Estimates from a network trained on simulations for known or invented materials

ScCo7Ga16(010) surface in C2/m, no. 12; ML-r2SCAN; workfunction 4.40 eV
KNd(CO3)2(001) surface in C2/c, no. 15; ML-r2SCAN (remark: 4f levels left out); VBM depth below vacuum 6.49 eV
P63/mmc Ti(0001) on R-3m NaYS2(10-11); ML-r2SCAN+rVV10 with HSE06 band edges (remark: this method failed a lab check); φBn 0.26 eV
Fm-3m CoSi2(111) on P212121 BeO2H2(011); ML-r2SCAN+rVV10 with HSE06 band edges (remark: this method failed a lab check); φBn 2.68 eV
InxGa1−xAs (x = 0.375)/In0.9375Ga0.0625As0.6875P0.3125, pseudomorphic on In0.125Ga0.875As(001); ML-HSE06+SOC (remark: this method failed a lab check); CBO (In0.9375Ga0.0625As0.6875P0.3125 − In0.375Ga0.625As) -0.10 eV
palladium, dilute Ag solute; ML-r2SCAN; enthalpy of dissolution of the solute from its elemental form -0.01 eV
amorphous As55Y45 oxynitride with 8% N; ML-r2SCAN (remark: a learned potential made the glass); per-atom formation energy -2.64 eV atom⁻¹
Hf4Te2PdO14 in P-62c, no. 190, interstitial H atom; an ML model of the study of a defect (r2SCAN, against HSE06's band edges, with one trapped carrier's self-interaction removed) (remark: further charges may be stable); E_form (mid-gap Fermi level, growth conditions favoring the defect) 0.50 eV
LaZn deposited on In2AsP (001); ML-r2SCAN with HSE06 band edges (remark: this method failed a lab check); φBn -0.37 eV
K2Zn13Se14 in P-1, no. 2; ML-r2SCAN (remark: without LO-TO splitting); maximum zone-center phonon frequency (no LO-TO splitting) 253 1/cm
a-AlSiOxNy (Al:Si = 61:39, O:N = 25:75); ML-r2SCAN+rVV10 (remark: a learned potential made the glass); elastic modulus 220 GPa
CsK2AgBr4 in Cmcm, no. 63; ML-r2SCAN+rVV10; CBM effective mass 0.42 m₀
a-Te0.41Mg0.36Sc0.23O1.525; ML-r2SCAN (remark: a learned potential made the glass); per-atom formation energy -2.35 eV atom⁻¹
amorphous Sr92Al8 oxynitride with 10% N; ML-r2SCAN with HSE06's shift (remark: a learned potential made the glass; this method failed a lab check); estimated Eg (Tauc) 2.86 eV
LaCoIn in P-62m, no. 189; ML-r2SCAN; bulk resistivity at room temperature 127 μΩ-cm
Al8AsP3Te4 in R-3m, no. 166; ML-r2SCAN; formation energy -0.48 eV atom⁻¹
MgMnF5 in C2/c; ML-r2SCAN+U; mh* 5.5 m₀
Ca4Nd4Te3Se7 in P21/m; ML-r2SCAN+rVV10; average LTC at 300 K excluding isotope scattering, from r2SCAN Boltzmann transport calculations 2.29 W/m·K
Ti3Mn2Si3(0001) surface in P63/mcm, no. 193; ML-r2SCAN; workfunction 3.78 eV
TmAlB4 in Immm, no. 71, neutral Tm vacancy, thulium-rich environment; ML-r2SCAN; E_form 4.15 eV
SrLa2Sb2(201) surface in P4/mbm, no. 127; ML-r2SCAN; energy of adsorption of CO (r²SCAN meta-GGA) -2.06 eV
a-Zr0.34Sn0.32Al0.29In0.05O1.83; ML-r2SCAN+rVV10 (remark: a learned potential made the glass); elastic modulus 137 GPa
Ta6NiBi2(11-20) surface in P-62m, no. 189; ML-BEEF-vdW, on RPBE's structures; H adsorption energy (BEEF-vdW) -0.97 eV
PdGaF6 in P-1, no. 2; ML-HSE06; estimated band gap 2.88 eV
bilayer Hf5As2Te4; ML-r2SCAN+rVV10 (remark: this method failed a lab check); energy per unit area required to separate the layers 0.381 J/m2
SnPt6(100) surface in C2/m, no. 12; ML-r2SCAN; surface energy per unit area 1.58 J/m2
HfZn2ReCl11 in Cm; ML-HSE06; estimated band gap 1.72 eV
C13H20Br2N4Ni in P-1, no. 2; ML-HSE06; estimated band gap 4.06 eV
ZrTaGa2(101) surface in P4/mmm, no. 123; ML-RPBE; RPBE ΔE_ads(*O) -1.84 eV
Cu3Au (111) on ZrO2 (−111) (baddeleyite structure); ML-r2SCAN+rVV10 (remark: this method failed a lab check); reversible work per unit area to separate the interface into two free surfaces 0.92 J/m2
SrBa3Ru4O12(103) surface in I4/mmm, no. 139; ML-r2SCAN; surface energy per unit area 1.25 J/m2
AlZn2RuPt2 in P63/mmc, no. 194; ML-r2SCAN; estimated band gap 0.00 eV